Learned estimates of DFT results for materials that may not exist (not calculations):

ML-HSE06+SOC run on In0.0625Ga0.9375As0.6875Sb0.3125/MgSe heterojunction, strained to InP (110) (remark: this method failed a lab check) finished: valence band offset Ev(In0.0625Ga0.9375As0.6875Sb0.3125) − Ev(MgSe) = 2.24 eV
an ML model of a dielectric-dependent hybrid+SOC run on LaY0.25Sc0.75O3/SrHfO3 heterojunction, strained to LaAl0.25In0.75O3 (001) (remark: this method failed a lab check) finished: valence band offset Ev(LaSc0.75Y0.25O3) − Ev(SrHfO3) = 0.52 eV
ML-r2SCAN+rVV10 run on Hf(0001)/ML WSi2N4 junction finished: unrelaxed W_sep = 0.31 J/m²
ML-r2SCAN on a learned potential's paths run on CuFeYSi2 (I-4m2), interstitial Si (Si(i)) diffusion, path: the easiest finished: migration barrier Em = 0.63 eV